Machine-learning estimates, not calculations

- bct In (101) covered by B2 HoHg (111): surrogate r2SCAN+rVV10 work of separation 2 J/m²
- V(110) on Li2CO3(001) (zabuyelite structure): surrogate r2SCAN+rVV10 (remark: this method failed a lab check: a work of adhesion's change between two substrates) work of separation 1.2 J/m²
- cubic ZnS (111)B covered by FeSi-type PdGa (111): surrogate r2SCAN+rVV10 (remark: this method failed a lab check: work of separation) work of separation 1.6 J/m²
- hexagonal Sr (10-10) covered by hexagonal VB2 (10-11): surrogate r2SCAN+rVV10 work of separation 2 J/m²